NaNiRh2 (space group Cmcm) / ML-r2SCAN+rVV10 / shear modulus 42.2 GPa
SrNiC (space group P-1) / ML-r2SCAN / shear modulus 29.0 GPa
La5Zr10In2Pd (space group P3) / ML-r2SCAN / shear modulus 27.6 GPa
cubic Laves phase TaCr2 / ML-r2SCAN / shear modulus 85 GPa
Mg3In2Sn (space group P4/mmm) / ML-r2SCAN / shear modulus 14.8 GPa
LiHf7O16 (space group P1) / ML-r2SCAN / shear modulus 91 GPa
Zr16Cu4NiIr3 (space group P-6m2) / ML-r2SCAN / shear modulus 33.9 GPa
TaMoON (space group P3m1) / ML-r2SCAN / shear modulus 140 GPa